Estimates, from a fitted model

# room-temperature ML-estimated polycrystalline shear modulus for Ni₂O₄Os (Pnma)
value = '60 gigapascals'